Estimates from a network trained on simulations for real and hypothetical materials.

Calculations on CuZr2Au4Sn4 (I-42m) with ML-r2SCAN meta-GGA yield an estimated band gap of 0.00 eV.